{"formula": "Cu6Zn2Al", "sg": "Cmmm, #65", "case": "neutral Cu vacancy, Cu-rich conditions", "xc": "ML-r2SCAN", "ΔE_f [eV]": 0.62}
{"formula": "glassy Ge5Si12Te83 (at.%)", "xc": "ML-r²SCAN+rVV10", "remark": "a learned potential made the glass", "E_form [eV/atom]": 0.07}
{"formula": "LiRbNpS3", "sg": "Cmcm", "xc": "ML-r2SCAN", "m_h [mₑ]": 5.1}
{"formula": "LaPS4", "sg": "I41/acd, #142", "case": "Cl atom occupying a S lattice site", "xc": "ML-r²SCAN+rVV10 with HSE06 band edges", "remark": "further charges may be stable", "(0/-) charge transition level above the VBM [eV]": 2.02}
{"formula": "cation-ordered rock salt Li3NbO4", "case": "Er atom occupying a Li lattice site, growth conditions giving the lowest defect formation energy", "xc": "ML-r²SCAN with HSE06 band edges", "remark": "further charges may be stable", "formation energy with the Fermi level at midgap [eV]": -1.23}
{"formula": "AuCa in contact with a-HfSiO4", "xc": "ML-r2SCAN", "remark": "a learned potential made the glass; this method failed a lab check", "effective work function [eV]": 3.73}
{"formula": "BaMnGe", "sg": "P4/nmm", "xc": "ML-r²SCAN+rVV10", "E_form [eV/atom]": -0.54}
{"formula": "TbRhB4", "sg": "Cmmm, #65", "xc": "ML-r2SCAN", "electrical resistivity at 300 K [μΩ cm]": 28.5}
{"formula": "Al", "sg": "I4/mmm, #139", "case": "Y at infinite dilution", "xc": "ML-r2SCAN", "E_sol relative to the pure solute element [eV]": -0.85}
{"formula": "ScZn deposited on α-Ga2O3 (0001)", "xc": "ML-r2SCAN", "areal energy density of the interface [J m⁻²]": -4.79}
{"formula": "La3S4 on Si(111), with segregated Sn", "xc": "ML-r²SCAN with HSE06 band edges", "remark": "this method failed a lab check", "n-type SBH [eV]": 0.26}
{"formula": "LaPdBN", "sg": "P4/nmm, #129", "case": "neutral Pd vacancy, Pd-rich conditions", "xc": "ML-r2SCAN", "ΔE_f [eV]": 1.65}
{"formula": "Li2Sr3Zn2P4", "sg": "P-3m1", "xc": "ML-r2SCAN", "m_h [mₑ]": 0.41}
{"formula": "Ba2CaH6", "sg": "P-6m2, #187", "xc": "ML-r2SCAN", "high-frequency dielectric constant ε_∞ (r2SCAN)": 3.97}
{"formula": "melt-quenched amorphous Ni64Ta19B17 (at.%)", "xc": "ML-r2SCAN", "remark": "a learned potential made the glass", "E_form [eV/atom]": -0.19}
{"formula": "Cs2KSm3Cd3Te9", "sg": "I4/mmm", "xc": "ML-r²SCAN+rVV10", "m_h [mₑ]": 0.64}
{"formula": "Cs2LiEuBr6", "sg": "Fm-3m", "xc": "ML-r²SCAN+rVV10", "m_h [mₑ]": 2.04}
{"formula": "Li5Pd3", "sg": "Cmmm, #65", "case": "(110) slab", "xc": "ML-r2SCAN", "WF [eV]": 2.93}
{"formula": "RbGdMnSe3", "sg": "Cmcm, #63", "xc": "ML-r²SCANh", "E_form [eV/atom]": -1.72}
{"formula": "Ba0.5Ca0.5Hf0.25Sn0.75O3/PbHfxTi1−xO3 (x = 0.75) interface, strained to Ba0.5Sr0.5Hf0.25Sn0.75O3 (001)", "xc": "an ML model of a dielectric-dependent hybrid + SOC", "remark": "this method failed a lab check", "valence-band edge of the first layer above that of the second layer [eV]": -1.49}
{"formula": "GaAs/In0.0625Al0.9375As0.5P0.5 interface, strained to GaAs (110)", "xc": "ML-HSE06 + SOC", "remark": "this method failed a lab check", "valence-band edge of the first layer above that of the second layer [eV]": 0.72}
{"formula": "CsTi2Ag4As3Te6", "sg": "C2/m", "xc": "ML-r2SCAN", "E_form [eV/atom]": -0.45}
{"formula": "amorphous Sr74S26 oxynitride with 35% N", "xc": "ML-r2SCAN", "remark": "a learned potential made the glass", "predicted gap with tail states [eV]": 2.04}
{"formula": "Sc15Nb2Ga7N16", "sg": "Pnn2, #34", "xc": "ML-r2SCAN", "G [GPa]": 110}
{"formula": "HgCd2Te2S", "sg": "Cmc21, #36", "xc": "ML-r²SCAN+rVV10", "m_e* [mₑ]": 0.083}
{"formula": "glassy Si0.67Ca0.33O0.73N0.62", "xc": "ML-r²SCAN+rVV10", "remark": "a learned potential made the glass", "ρ [g/cm³]": 2.86}
{"formula": "TiSi-ended Mn5Si3-structured Ti5Si3 (0001)/Co (0001) interface", "xc": "ML-r²SCAN+rVV10", "remark": "this method failed a lab check", "ideal work of separation (W_sep) [J m⁻²]": 3.90}
{"formula": "FeScGeTe3", "sg": "Cmcm, #63", "xc": "ML-r²SCAN+rVV10", "free-carrier plasma frequency [eV]": 1.49}
{"formula": "CoAs2O4", "sg": "P42/mbc", "case": "interstitial Co", "xc": "ML-r²SCAN with HSE06 band edges", "remark": "further charges may be stable", "(0/-) charge transition level above the VBM [eV]": 3.03}
{"formula": "Na2UO4", "sg": "I4/mmm, #139", "case": "Cr atom occupying a U lattice site", "xc": "ML-HSE06", "remark": "further charges may be stable", "(+/0) charge transition level above the VBM [eV]": 0.96}
{"formula": "C17H13ClN4Y2S", "sg": "P-1, #2", "xc": "ML-r²SCAN+rVV10", "m_h [mₑ]": 7.2}
{"formula": "CaMnP4O12", "sg": "C2/c, #15", "xc": "ML-r2SCAN", "m_e* [mₑ]": 0.56}